| formula | symmetry | theory | result |
|---|---|---|---|
| SrMg2(AsO4)2 | No. 147 | ML-r2SCAN | hydrostatic bulk modulus 73 GPa |
| La2PtGa8 intermetallic | No. 123 | ML-r2SCAN | resistivity times mean free path 16 ×10⁻¹⁶ Ω m² |
| CaCu6Al5 | Fddd | ML-r2SCAN | interband ε2 (5 eV) 5.8 |
| CH5N5O6PbSe | No. 2 | ML-r²SCAN + SOC | valence spin splitting coefficient α 0.000 eV Å |
| Ni3Bi2Se2 | C2/m | ML-r2SCAN | width of hyperbolic range 0.00 eV |
| hafnium titanium germanide Hf4TiGe3 | No. 140 | ML-r2SCAN | density 11 g/cm³ |
| ZnBeS2 | Pmn21 | ML-r2SCAN | r2SCAN gap without the coupling 3.4 eV |
| Ca2Ir3PtIn4 intermetallic | No. 115 | ML-r2SCAN | interband ε2 (5 eV) 4.8 |